Surrogate-model predictions

HfO2 (Pca21), Fe migration by the vacancy mechanism, polar orthorhombic, on Hf's site, paired with a vacancy of Hf, charge 0 | ML-r²SCAN | migration barrier 2.75 eV